Surrogate-model predictions

Within ML-estimated r2SCAN+rVV10, a trigonal MgAl2C2(0001)/tetragonal YPO4(100) junction is found to have a work of separation of 1.19 J/m^2.

Within ML-estimated r2SCAN+rVV10, a cubic ScPt3(110)/cubic CdS(100) junction (remark: this method failed a lab check: work of separation) is found to have a work of separation of 2.37 J/m^2.

Within ML-estimated r2SCAN+rVV10, a tetragonal Mn2Au(110)/cubic HoRh(110) junction is found to have a work of separation of 2.6 J/m^2.

Within ML-estimated r2SCAN+rVV10, a cubic NbIr3(100)/orthorhombic CsPbBr3(010) junction (remark: this method failed a lab check: work of separation) is found to have a work of separation of 1.65 J/m^2.

a hexagonal Mg(0001)/orthorhombic PdGe(111) junction was studied in ML-estimated r2SCAN+rVV10, where its work of separation equals 2.11 J/m^2.

a tetragonal InGaP2(112) [zincblende (110)]/orthorhombic Na2PtO2(010) junction was studied in ML-estimated r2SCAN+rVV10, where its work of separation equals 0.63 J/m^2.

the SrVO3(110) (cubic perovskite type)/Pt3Sn(111) interface was studied in ML-estimated r2SCAN+rVV10 (remark: this method has passed no lab check, and failed one on pairs that react), where its work of separation equals 0.9 J/m^2.

a cubic NdCd(110)/orthorhombic Ge2ON2(110) junction was studied in ML-estimated r2SCAN+rVV10 (remark: this method failed a lab check: work of separation), where its work of separation equals 2.54 J/m^2.

Within ML-estimated r2SCAN+rVV10, a tetragonal HfO2(101)/rhombohedral RbErS2(0001) junction is found to have a work of separation of 0.27 J/m^2.

a trigonal TiS2(0001)/rhombohedral NaYS2(10-11) junction was studied in ML-estimated r2SCAN+rVV10, where its work of separation equals 0.29 J/m^2.

an orthorhombic TaIrTe4(001)/trigonal Er2O2Se(0001) junction was studied in ML-estimated r2SCAN+rVV10 (remark: this method failed a lab check: work of separation), where its work of separation equals 0.42 J/m^2.

a cubic Nb3Sn(100)/cubic PtIn2(111) junction was studied in ML-estimated r2SCAN+rVV10, where its work of separation equals 2.59 J/m^2.

Fm-3m LiF(100) on Pca21 PtGeSe(100) was studied in ML-estimated r2SCAN+rVV10, where its work of separation equals 0.38 J/m^2.

a tetragonal CoGa3(001)/cubic MnO(100) junction was studied in ML-estimated r2SCAN+rVV10 (remark: this method failed a lab check: work of separation), where its work of separation equals 1.48 J/m^2.

Within ML-estimated r2SCAN+rVV10, P-3m1 Ta2C(10-10) on Fd-3m LaNi2(100) is found to have a work of separation of 4.33 J/m^2.

Within ML-estimated r2SCAN+rVV10, a rhombohedral PtCoO2(11-20)/tetragonal Cu2CdSiTe4(001) junction (remark: this method failed a lab check: work of separation) is found to have a work of separation of 1 J/m^2.